Properties predicted by machine learning for materials that may not exist (not first-principles results):

[ML-r2SCAN] LaTe3 (I4/mmm): intrinsic resistivity at 300 K = 31.6 micro-ohm cm
[ML-r2SCAN] (Th,Pr)O_x-inserted amorphous SiO2/HfO2 (inserted cations: 75% Th, 25% Pr) (remark: a learned potential made the glass; this method failed a lab check; the HfO2 is largely crystalline): V_th shift = -0.441 V
[ML-r2SCAN+rVV10 with HSE06 band edges] TiAl3(112) [I4/mmm] on top of C(100) [Fd-3m], lattice match 4 (remark: this method failed a lab check): Schottky barrier height for electrons = 4.26 eV
[an ML model of an optimally tuned hybrid with spin-orbit coupling] Cd2Ta2O7 (Fd-3m): predicted VBM–CBM gap = 3.91 eV
[ML-r2SCAN with hybrid band edges] Pr0.7Si0.3O2.35/GaN (remark: a learned potential made the glass; this method failed a lab check; 4f levels left out): E_c(Pr0.7Si0.3O2.35) - E_c(GaN) = 2.43 eV
[ML-HSE06] CoPO3 (Cmcm): optical permittivity ε_opt = 3.37
[ML-r2SCAN+rVV10] MnTaSe4 (P1): predicted VBM–CBM gap = 0.00 eV
[ML-r2SCAN+rVV10] amorphous silicon-carbon-hydrogen (16 at.% Si, 42 at.% C and 42 at.% H, 2.470 g/cm3) (remark: a learned potential made the glass): Young's modulus E = 222 GPa